| Formula | Space group | Functional | Remark | Result |
|---|---|---|---|---|
| AuGa/a-HfO₂ gate stack | - | ML-r2SCAN | a learned potential made the glass | unrelaxed work of separation 1.02 J/m² |
| Nd₃TaO₇ | C2 | ML-HSE06 | 4f levels left out | predicted band gap 5.25 eV |